Estimated by a model fitted to DFT

At the estimated HSE06 level, the nearest-neighbour pair of In at a site normally held by Al and F at a site normally held by O in rhombohedral LaAlO3 (R-3c) shows a neutral binding energy of 0.13 eV.
At the surrogate HSE06 level, B on Hf's site next to W on Hf's site in Hf0.5Zr0.5O2 in hafnia's polar orthorhombic form, with Hf and Zr in alternate (001) planes shows a pair binding energy for a Fermi level at the conduction band's bottom of -0.7 eV.